# Properties predicted by machine learning (not first-principles results)

Ca₃LaSi₂Sn₆Ge₄Ir₄ (R3̄m) | ML-r2SCAN | imaginary part of the interband dielectric function at 5 eV 9.6
RbBaPO₄ (Pnma), at 300 K | ML-r2SCAN | phonon thermal diffusivity 0.64 mm²/s
ZnTa₂(As₂O₇)₃ (P2₁/c) | ML-r2SCAN | energy of cohesion 4.85 eV atom⁻¹
rutile-type MgF₂(110)–AgMg(110) interface | ML-r²SCAN+rVV10 | equilibrium interfacial distance d0 2.00 angstrom
AlSi₂Bi (C2/m) | ML-r²SCAN+rVV10 | imaginary part of the interband dielectric function at 1.5 eV 15.4
TiAl(101) on ZnTiO3(10−14) (ilmenite structure) | ML-r²SCAN+rVV10 (remark: this method failed a lab check) | effective work of adhesion min(W_sep, 2γ_metal) 2.04 J m-2
HoPtAs (P6₃/mmc) | ML-r2SCAN (remark: 4f moments left out) | magnetic moment 0.000 μ_B/atom
K₂Li₂TiO₄ (P1̄) | ML-HSE06 | optical anisotropy Δn 0.028
C₁₀H₁₀AgClN₄O₄Se (P2₁2₁2) | ML-r²SCAN+rVV10 shifted to the HSE06 gap | RI (long-wavelength limit) 1.80
FrAs₄O₆At (P6/mmm), point defect Hᵢ | ML-HSE06 (remark: further charges may be stable) | (0/-1) thermodynamic transition level below the conduction band edge 1.19 eV
diamond(100)–Nb₃Au interface | ML-r²SCAN with HSE06 band edges (remark: this method failed a lab check) | p-type SBH 1.36 eV
Ti₅VRh₄ (P4/mmm) | ML-r2SCAN | volume 14.7 Å³ per atom